Students should remember that LiNi2Tl has an ML-estimated Debye characteristic temperature of 281 kelvins.